ML-GW (G0W0@r2SCAN) gives magnesium dihydroxide (Mg(OH)2) [P-3m1] an estimated band gap of 8.22 eV.
ML-HSE predicts that K2MgFe(CN)6 [Fm-3m] has an estimated band gap of 6.09 eV.
ML-HSE gives Na7LiGa24Te40 [P2_13] an estimated band gap of 1.62 eV.
ML-HSE predicts that Ba2CuI3 [P2_1/m] has an estimated band gap of 2.11 eV.
ML-HSE gives CrVTmO5 [C2/c] (remark: 4f levels left out) an estimated band gap of 2.27 eV.
ML-HSE predicts that Zr4C3Cl2 [P-3m1] has an estimated band gap of 0.00 eV.
ML-HSE predicts that Sr2Bi2Se5 [Pnma] has an estimated band gap of 1.58 eV.
ML-HSE gives KNa2BiCl6 [R3] an estimated band gap of 5.13 eV.
ML-HSE predicts that PdAg6Sb2 [P-62m] has an estimated band gap of 0.00 eV.
ML-HSE gives AgZnPSe4 [I-4] an estimated band gap of 2.48 eV.
an ML model of an optimally tuned hybrid with spin-orbit coupling gives NaW2SbO8 [P1] an estimated band gap of 4.57 eV.
ML-evGW0 predicts that TaNbZnSnO6 [P-1] has an estimated band gap of 1.98 eV.
ML-HSE gives Ba6Sb2PSe [P2_1/c] an estimated band gap of 0.00 eV.
ML-HSE predicts that KH23C23N4O7 [Amm2] has an estimated band gap of 2.97 eV.
ML-QSGW gives InGa3Te4 [P2_1/c] an estimated band gap of 2.05 eV.
ML-HSE predicts that CaMg2TeO6 [Cmcm] has an estimated band gap of 4.92 eV.
ML-HSE predicts that ScSbO3 [Pnma] has an estimated band gap of 3.52 eV.
ML-HSE predicts that GeC3Br5N3 [P2] has an estimated band gap of 3.90 eV.
ML-HSE gives BeZnSi2As4 [Pc] an estimated band gap of 1.69 eV.
ML-HSE predicts that MgAs2SeSO10 [P-1] has an estimated band gap of 5.21 eV.
ML-G0W0 with spin-orbit coupling predicts that Sn3P4O13 [P1] has an estimated band gap of 5.90 eV.
ML-HSE predicts that NaCaCl3 [R3c] has an estimated band gap of 6.98 eV.
ML-HSE predicts that C24Mg24FeN6O2S2 [P-1] has an estimated band gap of 2.22 eV.
ML-HSE gives Na3Ce2MnSe6 [C2/m] an estimated band gap of 0.00 eV.